Estimates from a network trained on simulations for real and hypothetical materials.

ML-r2SCAN with HSE06's shift run on Sb39Se56Te5 glass (remark: a learned potential made the glass; this method failed a lab check) finished: estimated Tauc gap = 1.29 eV
an ML model of a learned potential run on 52.6SiO2–30.4MgO–8.8Ta2O5–8.2Al2O3 glass (mol%) finished: density = 3.47 g/cm³
ML-r2SCAN+rVV10 run on orthorhombic actinium(III) oxide (Cmcm, orthorhombic), (111) surface plane finished: surface energy = 0.95 J/m²
ML-r2SCAN with HSE06 band edges run on monoclinic In3AsO7 (P2_1/m, monoclinic), O_i, under the most favorable growth conditions for the defect (remark: further charges may be stable) finished: formation energy with Fermi level in mid gap = 2.91 eV
ML-DFT (r2SCAN) run on ZnSi3ON4 (Cc) finished: bulk modulus = 184 GPa
ML-HSE06 with spin–orbit coupling run on InxGa1−xAs (x = 0.125)/CdxMg1−xS (x = 0.25) heterostructure (substrate: In0.25Al0.75As(001)) (remark: this method failed a lab check) finished: electron barrier from the first layer into the second = 0.52 eV
ML-r2SCAN+rVV10 run on Pbcm CaNb2O4(100)/Fm-3m TaN(100) interface (remark: this method failed a lab check) finished: work of separation = 1.32 J/m²
ML-hybrid DFT (HSE06) run on monoclinic Sr2Cu2HfS5 (C2/m, monoclinic), (31-1) surface plane, from the bulk band edges finished: ionization potential = 4.62 eV
ML-r2SCAN with hybrid band edges run on a-Si0.8Dy0.2O1.38N0.35/GaN interface (remark: a learned potential made the glass; this method failed a lab check; 4f levels left out) finished: electron barrier = 3.10 eV
ML-DFT (r2SCAN) run on Cu3Sr2Ta4O15 (P-3m1), (0001) surface finished: surface energy = 1.01 J/m²
ML-G0W0 with spin-orbit coupling run on Ti2AlS2 (Pbcn) finished: estimated band gap = 0.26 eV
ML-r2SCAN+rVV10 run on Sn12Te88 glass (remark: a learned potential made the glass) finished: formation energy = 0.06 eV/atom
ML-DFT (r2SCAN) run on 41.8Ta2O5–39.7WO3–18.4SiO2 glass (mol%) (remark: a learned potential made the glass) finished: static dielectric constant = 13.6
ML-DFT (r2SCAN) run on rhombohedral Sr3YCoO6 (R-3m, rhombohedral) finished: electronic permittivity = 4.41
ML-r2SCAN+U run on La3Mn2Sb3O14 (R-3m) finished: mean electron mass = 0.42 electron masses
ML-r2SCAN with HSE06 band edges run on rhombohedral indium orthoborate (R-3c, rhombohedral), Sn_In, under the most favorable growth conditions for the defect (remark: further charges may be stable) finished: formation energy with Fermi level in mid gap = -0.71 eV